a stack with a mixed oxide of bismuth (50%) and scandium (50%) between amorphous SiO2 and amorphous HfO2 was studied in ML-r2SCAN (remark: a learned potential made the glass; this method failed a lab check; the HfO2 is largely crystalline), where its shift in threshold voltage equals -0.457 V.
Hf2PtAl3 in #166 was studied in ML-r2SCAN (remark: without LO-TO splitting), where its top zone-centre optical mode equals 423 cm⁻¹.
Within ML-HSE06 + SOC, the InxAl1−xSb (x = 0.8125)/InxAl1−xSb (x = 0.4375) heterojunction grown on InSb(001) (remark: this method failed a lab check) is found to have a ΔEv (In0.8125Al0.1875Sb relative to In0.4375Al0.5625Sb) of 0.06 eV.
SrNiSi2 in #63 was studied in ML-r2SCAN, where its shear modulus G equals 55 GPa.